Q: What does ML-DFT-r2SCAN give for SrMnZr2N4 in Cmcm?
A: The cohesive energy per atom is 5.86 eV atom⁻¹.